Estimated by a model fitted to DFT

NiAl(110) on MnTe(0001)
functional: ML-predicted r2SCAN+rVV10
remark: this method failed a lab check: work of separation
work of separation: 0.98 J/m²

Mo3Te4(01-12) on XeF4(10-2)
functional: ML-predicted r2SCAN+rVV10
remark: this method failed a lab check: work of separation
work of separation: 1 J/m²

Cmcm Fe3Al2Si4(001) on P-3m1 HfS2(0001)
functional: ML-predicted r2SCAN+rVV10
remark: this method failed a lab check: work of separation
work of separation: 1.29 J/m²

WC(10-10) on BaAg5(0001)
functional: ML-predicted r2SCAN+rVV10
work of separation: 2.42 J/m²

Im-3m Nb(110) on Pna21 ZnSiN2(010)
functional: ML-predicted r2SCAN+rVV10
remark: this method failed a lab check: work of separation
work of separation: 3.05 J/m²

MnTiO3(01-12) on AlGaN2(100) [wurtzite (11-20)]
functional: ML-predicted r2SCAN+rVV10
work of separation: 3.21 J/m²

ScPt3(100) on ScAuSn(100)
functional: ML-predicted r2SCAN+rVV10
remark: this method failed a lab check: work of separation
work of separation: 3.25 J/m²

CuAu(110) on Bi2O2S(110)
functional: ML-predicted r2SCAN+rVV10
remark: this method failed a lab check: work of separation
work of separation: 0.83 J/m²

PtSn(10-11) on Sr4As2O(001)
functional: ML-predicted r2SCAN+rVV10
remark: this method failed a lab check: work of separation
work of separation: 1.55 J/m²

Pb3O4(110) on InP(110)
functional: ML-predicted r2SCAN+rVV10
work of separation: 0.57 J/m²

CoSn(10-10) on Ni2B(101)
functional: ML-predicted r2SCAN+rVV10
work of separation: 3.51 J/m²

BaSnO3(110) on Pb3O4(100)
functional: ML-predicted r2SCAN+rVV10
work of separation: 1.28 J/m²

Pnma MoGe2(101) on Pm-3n V3Sn(100)
functional: ML-predicted r2SCAN+rVV10
work of separation: 3.61 J/m²

Na(110)/NiSi2(110) (fluorite structure)
functional: ML-predicted r2SCAN+rVV10
remark: this method has passed no lab check, and failed one on pairs that react
work of separation: 1.37 J/m²

MgB2(10-10) on KO(110)
functional: ML-predicted r2SCAN+rVV10
remark: this method failed a lab check: work of separation
work of separation: 2.05 J/m²

Pa-3 PdSb2(110) on F-43m BAs(110)
functional: ML-predicted r2SCAN+rVV10
remark: this method failed a lab check: work of separation
work of separation: 1.54 J/m²